Approximate values from a learned model (not first-principles results)

formula & symmetry & method & abs. cross section per particle volume (small sphere in water, 700–1350 nm) [μm²/μm³] \\
\hline
tetragonal WNi$_{12}$Ge$_3$ & P4/mmm & ML-r²SCAN & 2.67 \\
YMn2AlFe2As2Ru & I-4m2 & ML-r²SCAN & 4.55 \\
La2Zr2Zn23NiPdRu2 & Fmm2 & ML-r²SCAN & 4.16 \\
orthorhombic ScTaGa$_2$ & Cmcm & ML-r²SCAN & 5.43 \\